Learned estimates of DFT results for known or invented materials:

With ML-r2SCAN+rVV10, we obtain for CsMnS₃Y [Pc, #7] (300 K) a phonon thermal diffusivity Dph of 1.17 mm²/s.

Calculations on SrIn2PtO5 [P4/mbm] (at 300 K) with ML-r2SCAN yield a phonon thermal diffusivity Dph of 1.28 mm²/s.

Calculations on FeGaIrTi [F4̄3m, #216] (300 K) with ML-r2SCAN yield a phonon thermal diffusivity Dph of 5.9 mm²/s.

Calculations on BiInO₆Sr₃ [R3̄c, #167] (300 K) with ML-r2SCAN yield a phonon thermal diffusivity Dph of 1.14 mm²/s.

Calculations on Br₂Fe₂O₅Ra₃ [I4/mmm, #139] (300 K) with ML-r2SCAN+U+rVV10 yield a phonon thermal diffusivity Dph of 1.60 mm²/s.

With ML-r2SCAN+rVV10, we obtain for KYZr2Te6 [P-31m] (at 300 K) a phonon thermal diffusivity Dph of 1.56 mm²/s.

With ML-r2SCAN+rVV10, we obtain for BiK₃Se₄ [Cmc2₁, #36] (300 K) a phonon thermal diffusivity Dph of 0.327 mm²/s.

With ML-r2SCAN+rVV10, we obtain for As₂Ca₂Mn [Ibam, #72] (300 K) a phonon thermal diffusivity Dph of 2.00 mm²/s.

Calculations on Cd₂Cu₄Ge₃S₉Te₂Tl₂ [P2₁/m, #11] (300 K) with ML-r2SCAN+rVV10 yield a phonon thermal diffusivity Dph of 0.280 mm²/s.

With ML-r2SCAN+U, we obtain for AmNaO₃ [Pnma, #62] (300 K) a phonon thermal diffusivity Dph of 1.35 mm²/s.

With ML-r2SCAN, we obtain for K₂NaO₂₄V₉ [P2/c, #13] (300 K) a phonon thermal diffusivity Dph of 0.60 mm²/s.

With ML-r2SCAN+U, we obtain for RbMn2Ta2O7Br [Pma2] (at 300 K) a phonon thermal diffusivity Dph of 0.61 mm²/s.

With ML-r2SCAN, we obtain for Cs₃CuS₂ [R3̄c, #167] (300 K) a phonon thermal diffusivity Dph of 0.67 mm²/s.

With ML-r2SCAN+rVV10, we obtain for As₂CdGe [P2₁, #4] (300 K) a phonon thermal diffusivity Dph of 2.82 mm²/s.

With ML-r2SCAN, we obtain for K2TiN2 [C2/m] (at 300 K) a phonon thermal diffusivity Dph of 2.01 mm²/s.

With ML-r2SCAN+U, we obtain for B₄CoO₇ [Cmcm, #63] (300 K) a phonon thermal diffusivity Dph of 8.5 mm²/s.

With ML-r2SCAN, we obtain for HPr₂(CN₂)₂F₃ [C2/c, #15] (300 K) a phonon thermal diffusivity Dph of 1.11 mm²/s.

With ML-r2SCAN+U+rVV10, we obtain for Ge₂NiO₅ [P1̄, #2] (300 K) a phonon thermal diffusivity Dph of 4.2 mm²/s.

Calculations on Hg2MoF8 [C2/m] (at 300 K) with ML-r2SCAN+U yield a phonon thermal diffusivity Dph of 0.52 mm²/s.

Calculations on O₆TcY₂Zn [I4/m, #87] (300 K) with ML-r2SCAN+U yield a phonon thermal diffusivity Dph of 1.12 mm²/s.

With ML-r2SCAN, we obtain for Ca₃CoN₃ [R3m, #160] (300 K) a phonon thermal diffusivity Dph of 2.70 mm²/s.

Calculations on K₂Li₂S₄Zr [C222₁, #20] (300 K) with ML-r2SCAN yield a phonon thermal diffusivity Dph of 0.54 mm²/s.

Calculations on Sr2H3Cl [P-3m1] (at 300 K) with ML-r2SCAN yield a phonon thermal diffusivity Dph of 1.62 mm²/s.

With ML-r2SCAN+rVV10, we obtain for LaSn₂ [P2₁/c, #14] (300 K) a phonon thermal diffusivity Dph of 1.33 mm²/s.